Properties predicted by machine learning:

Y2In (No. 139) by ML-r2SCAN meta-GGA => bulk elastic modulus 53 GPa
Mg2PN3 (Cc) by ML-r2SCAN meta-GGA => bulk elastic modulus 159 GPa
Ba2Nb8SnC5O30 (C2) by ML-r2SCAN meta-GGA => bulk elastic modulus 89 GPa
LaRh4Ge6 (I-42m) by ML-r2SCAN meta-GGA => bulk elastic modulus 141 GPa
Cs2Sr14Ge3Te9 (No. 1) by ML-r²SCAN+rVV10 => bulk elastic modulus 28.5 GPa
Sc2InO (No. 63) by ML-GGA-PBEsol => bulk elastic modulus 101 GPa
Zr5Ge4 (No. 92) by ML-r2SCAN meta-GGA => bulk elastic modulus 132 GPa
TiTaB2 (No. 47) by ML-r2SCAN meta-GGA => bulk elastic modulus 253 GPa
In3AgAsPSe2 (No. 5) by ML-r2SCAN meta-GGA => bulk elastic modulus 53 GPa
AlZn2Ga3 (No. 65) by ML-r2SCAN meta-GGA => bulk elastic modulus 74 GPa
Cs3Lu6Cu2AgSe12 (No. 1) by ML-r²SCAN+rVV10 => bulk elastic modulus 46.8 GPa
ScTa6SnMo3 (C2/m) by ML-r2SCAN meta-GGA => bulk elastic modulus 184 GPa